Task: estimate the ML-DFT-r2SCAN result for hexagonal ZrGeAsP (space group P6$_{3}$mc).
Answer: shear modulus 54 GPa

Q: What does ML-r²SCAN+rVV10 give for BeAlRhSe4 (space group Imma)?
A: The shear modulus is 50 GPa.